## Zn<sub>3</sub>CdHg<sub>4</sub>Se<sub>8</sub> (space group Pmn2<sub>1</sub>)
ML-r²SCAN and r²SCAN+rVV10 results
ε<sub>s</sub>: 15

## monolayer HfS2 on Zr(0001)
ML-r²SCAN+rVV10 results
work per unit area to rigidly separate the interface: 2.9 J m-2

## PrCu2Al intermetallic (space group Pnma, #62)
ML-r2SCAN results
E<sub>f</sub>: -0.3 eV atom⁻¹

## tin (100)/zirconium oxysulfide (110) contact
ML-r²SCAN+rVV10 with HSE06 band edges results
remark: this method failed a lab check
E<sub>c</sub> − E<sub>F</sub> at the interface: 1.0 eV

## Pm-3m LaPb3(111) on Fd-3m ZnAl2S4(110)
ML-r²SCAN+rVV10 results
remark: this method failed a lab check
interfacial work of separation: 0.8 J m-2

## ScCoNiSi2 (space group I-4m2), (103) surface
ML-PBEsol results
surface energy: 1.9 J m-2

## Cs2PrF5 (space group Pnma), (112) surface
ML-r²SCAN+rVV10 results
surface energy: 0.4 J m-2

## (010) ordered W<sub>0.75</sub>Mo<sub>0.25</sub>Se<sub>2</sub> surface (space group Imm2), from the bulk band edges
ML-r2SCAN results
ionisation energy: 5.1 eV

## CsK4RbZn2O5 (space group Cm)
ML-r2SCAN results
ε<sub>∞</sub> (r2SCAN): 3.1

## magnesium (0001)/ilmenite-type magnesium titanate (10−14) interface
ML-r²SCAN+rVV10 with HSE06 band edges results
E<sub>c</sub> − E<sub>F</sub> at the interface: 0.6 eV

## Y2Sc4Si3O2 (space group I4/mmm), (001) surface
ML-BEEF-vdW, on RPBE's structures results
ΔE<sub>ads</sub> of O* (DFT, BEEF-vdW): -1.3 eV

## ordered Cd<sub>0.5</sub>Mg<sub>0.5</sub>Te (space group P-4m2), tellurium-on-magnesium antisite defect (Te<sub>Mg</sub>)
ML-DD-RSH-CAM results
remark: further charges may be stable
ε(+/0) − E<sub>v</sub>: 0.9 eV

## Hf<sub>3</sub>Pt<sub>3</sub>CuInSn<sub>2</sub> (space group Imm2)
ML-r2SCAN results
electronic dielectric constant: 17

## RbCoInF<sub>6</sub> (space group C2/c)
ML-r²SCAN+U results
m<sub>h</sub>: 33 m_e

## (112) MnGePd<sub>6</sub> surface (space group P4/mmm)
ML-RPBE results
H adsorption energy (RPBE): -0.4 eV

## glassy Ta<sub>28.1</sub>Mg<sub>4.6</sub>O<sub>52.5</sub>N<sub>14.8</sub>
ML-r²SCAN+rVV10 results
remark: a learned potential made the glass
modulus of elasticity: 118 GPa

## Pa<sub>2</sub>Ni<sub>3</sub>B<sub>4</sub>Pt<sub>3</sub> (space group P3m1)
ML-r2SCAN results
plasma energy: 2.8 eV

## Sr<sub>2</sub>MgGeTe (space group P6<sub>3</sub>/mmc)
ML-r²SCAN+rVV10 results
electron effective mass m*: 0.4 m_e

## CsLi<sub>2</sub>VS<sub>4</sub> (space group Ama2), sulfur-site vacancy (v<sub>S</sub>)
ML-DD-RSH-CAM results
remark: further charges may be stable
ε(+/0) − E<sub>v</sub>: 2.7 eV

## Sr3InAlSi2 (space group Cm)
ML-HSE06 results
estimated E<sub>g</sub>: 0.0 eV

## Cs<sub>3</sub>CaSn<sub>2</sub>Br<sub>9</sub> (space group Pnma), hydrogen at an interstitial site (H<sub>i</sub>)
an ML model of the study of a defect (r²SCAN+rVV10, against HSE06's band edges) results
remark: further charges may be stable
energy of formation of the defect with the Fermi energy at the gap centre, in the growth limit that favours it: 1.5 eV

## Ag (space group Fm-3m), (111) surface
ML-r2SCAN results
DFT-r2SCAN OOH adsorption energy: 3.9 eV

## VBr<sub>2</sub> (space group Pnna)
ML-HSE06 results
electronic dielectric constant: 3.7

## Sc<sub>2</sub>B<sub>3</sub>N<sub>5</sub> (space group Imm2)
ML-r²SCAN+rVV10 results
estimated E<sub>g</sub>: 0.8 eV